Q: What does ML-HSE06 + spin-orbit coupling give for AlAs/In0.8125Al0.1875As0.0625P0.9375 on GaAs(001) (remark: this method failed a lab check)?
A: The hole barrier from AlAs into In₀.₈₁₂₅Al₀.₁₈₇₅As₀.₀₆₂₅P₀.₉₃₇₅ is -0.12 eV.

Task: estimate the ML model of a dielectric-dependent hybrid + spin-orbit coupling result for β-In0.25Ga1.75O3/β-Al1.25Ga0.75O3 on β-Ga2O3(−201) (remark: this method failed a lab check).
Answer: electron barrier from β-In₀.₂₅Ga₁.₇₅O₃ into β-Al₁.₂₅Ga₀.₇₅O₃ 1.06 eV

Task: estimate the ML-DFT-r2SCAN result for SrAgCrSe3 (space group P21/m).
Answer: B_0 52 GPa

Task: estimate the ML-r2SCAN+rVV10 result for ordered YSb₀.₅As₀.₅ (space group R3̄m, #166).
Answer: predicted E_gap 0.00 eV